Within ML-r2SCAN+rVV10 with HSE06 band edges, Si on Sb's site in BaSb2F12 (space group P-1) (in the growth that favours it most) (remark: further charges may be stable) is found to have a formation energy with Fermi level in mid gap of 0.70 eV.